At the ML-r²SCAN level, orthorhombic Ca2IrSc (space group Cmcm) shows a shear modulus of 19.1 GPa.

At the ML-r²SCAN level, a neutral N-site vacancy in orthorhombic N2PrSi4 (space group Cmcm) (N-rich) shows a formation energy of 3.02 eV.